Estimates from a network trained on simulations

With ML-r2SCAN meta-GGA, we obtain for a-W84P16 (remark: a learned potential made the glass) a mass density ρm of 16.65 g/cm³.